Machine-learning estimates for real and hypothetical materials

Crystal, Symmetry, System, Theory, Remark, Result
NbCrN/BAs(001) stack, -, -, ML-r²SCAN, -, specific interfacial energy 0.37 J/m²
monoclinic TiS₃(001)/fergusonite GdNbO₄(010) stack, -, -, ML-r²SCAN+rVV10, this method failed a lab check, work of separation 0.36 J/m²
MgBeTe2, I-42d, temperature: 300, ML-r²SCAN+rVV10, -, "directionally averaged lattice thermal conductivity κl at 300 K for a monoisotopic composition (Peierls–Boltzmann equation, r2SCAN) 17.3 W/m-K"
Ga(BrO₃)₃, "P6₃, no. 173", -, ML-HSE06, -, electronic contribution to the dielectric constant 3.05
Al₂GeTe₂, "P3m1, no. 156", -, ML-r²SCAN+rVV10, -, E_form -0.33 eV/atom
fcc Ag(111) on an orthorhombic PdS₂(001) substrate, -, -, ML-r²SCAN+rVV10 with HSE06 band edges, this method failed a lab check, Schottky barrier Φn 0.22 eV
KTaO3/PbHfO3 on BaTiO3(001), -, -, an ML model of a dielectric-dependent hybrid+SOC, this method failed a lab check, valence band discontinuity ΔEv (positive if higher in KTaO₃) -0.88 eV
Pb₃ZrO₅, "Pca2₁, no. 29", 300 K, ML-r²SCAN+rVV10, -, isotopically pure lattice thermal conductivity 1.77 W/m-K
Na2Al2Cu4Ag4Se11, P3m1, -, ML-r²SCAN, -, E_form -0.47 eV/atom
ZrSi₂SnO₈, "P-3m1, no. 164", -, ML-r²SCAN+U, -, E_form -2.88 eV/atom
K₂ZnI₄(011) surface, "P2₁/m, no. 11", from the bulk band edges, ML-HSE06, -, ionisation energy 6.11 eV
melilite-type Ba₂FeGe₂O₇, -, -, ML-r²SCAN+U, without LO-TO splitting, highest optical phonon frequency at Γ 826 cm-1